Predictions of a model fitted to DFT:

Calculations on Hg0.5Mg0.5S/GaAs0.4375P0.5625 on Ge(110) with ML-HSE06 + SOC (remark: this method failed a lab check) yield a conduction band offset (GaAs0.4375P0.5625 relative to Hg0.5Mg0.5S) of 0.80 eV.